compound  symmetry  functional  C44 [GPa]
Rb3Y3Ag2F14  C2/c  ML-DFT (r2SCAN)  20.5
Ba₄Y₃Cu₂Si₉Ni₁₂  Pmma  ML-DFT (r2SCAN)  35.3
Ca₂GeZn  Amm2  ML-DFT (r2SCAN)  30.1
Sr₂CuMg  R3m  ML-r2SCAN+rVV10  6.0
NbNiGe  Pnma  ML-DFT (r2SCAN)  101.2
FeMo2O6  R3  ML-r2SCAN+rVV10  59.4
CeLu₂Ge₂  I4/mmm  ML-DFT (r2SCAN)  35.5
BaTeSe₂  Pm  ML-r2SCAN+rVV10 and r2SCAN  18.5
Mg₆B₃Mo₃Pd₅Pt₂  I4̄3m  ML-DFT (r2SCAN)  62.5
AsGe₄N₃  P6₃/mmc  ML-DFT (r2SCAN)  26.7
La₂Pd₂Ag₃  C2/m  ML-DFT (r2SCAN)  30.1
FePtCu₂  C2/m  ML-DFT (r2SCAN)  77.8
Cu₂HoRuO₆  P2₁/c  ML-DFT (r2SCAN)  79.8
Zn18Ag2Ir3  P-1  ML-DFT (r2SCAN)  52.0
Y3Ru  Cmcm  ML-DFT (r2SCAN)  23.8
RbVAs₂S₇  C2  ML-r2SCAN+rVV10  7.4